Estimated by a model fitted to DFT

## 4H-SiC, Sb occupying one Si site with Cl at a site normally held by Si as its nearest neighbour
estimated HSE06 results
E_B (neutral): 1.4 eV

## WSe2 (P63/mmc), S(i), q = -2, bulk 2H
estimated HSE06 results
hopping barrier for long-range diffusion: 1.47 eV

## zircon, ZrSiO4, beryllium in place of one zirconium atom next to fluorine replacing an oxygen atom
ML-estimated HSE06 results
binding energy with pair and constituents neutral: 5.77 eV

## hexagonal GaN, first-neighbour pair formed by substitutional Lu on the Ga site and the N monovacancy
estimated HSE06 results
remark: shallow levels aren't counted
0/-1 thermodynamic level (from VBM): 3.09 eV